Approximate values: calculated results with some random noise added.

For the unrelaxed work of separation of a Sb3Mo gate on amorphous ZrO2 (remark: a learned potential made the glass), approximate r²SCAN yields 0.22 J/m².
Turning to a crystalline Ir3Pt gate on amorphous HfO2, interfacial oxygen 4.5 nm⁻² (remark: a learned potential made the glass), the approximate r²SCAN unrelaxed work of separation amounts to 1.78 J/m².
System: Hf3Ir on amorphous ZrO2 (remark: a learned potential made the glass); functional: approximate r²SCAN; unrelaxed work of separation: about 4.50 J/m².
The approximate r²SCAN+rVV10 data give the unrelaxed work of separation for single-layer ZrS2 in contact with NbSe2 as about 0.15 J/m².
Using approximate r²SCAN, we find that the unrelaxed work of separation for a crystalline Ti3HfC4 gate on amorphous HfSiO4, interfacial oxygen 7 nm⁻² (remark: a learned potential made the glass) is about 1.0 J/m².
For single-layer BiOI in contact with PtTe, the unrelaxed work of separation at the approximate r²SCAN+rVV10 level of theory is about 0.34 J/m².
For the unrelaxed work of separation for a Ni3Al gate on amorphous HfO2 (remark: a learned potential made the glass), the approximate r²SCAN value is 2.06 J/m².
The approximate r²SCAN functional places the unrelaxed work of separation for largely disordered Tl on amorphous HfSiO4 with 7 O/nm² between them (remark: a learned potential made the glass) at 1.75 J/m².
